TaC on AlSb(001) by ML-DFT-r2SCAN -> interface energy 1.60 J/m²
In0.3125Ga0.6875As0.75Sb0.25–In0.5Al0.5As0.5P0.5 heterointerface on a (001) InP substrate by ML-HSE06 with spin–orbit coupling (remark: this method failed a lab check) -> electron barrier from the first layer into the second 0.60 eV
PbTiO3–KTaxNb1−xO3 (x = 0.5) heterointerface on a (001) CaZr0.5Ge0.5O3 substrate by an ML model of a dielectric-dependent hybrid with spin–orbit coupling (remark: this method failed a lab check) -> hole barrier from the first layer into the second 1.32 eV
film of PdGa5 on Si(110), with segregated P by ML-r2SCAN with HSE06 band edges (remark: this method failed a lab check) -> electron barrier 0.52 eV